Calculated results with some random noise added

## baddeleyite-type HfO2, (Y_Hf + Nb_Hf) complex
approximate HSE06 results
pair binding energy for n-type limit, EF = Ec (energy released on pairing): -0.47 eV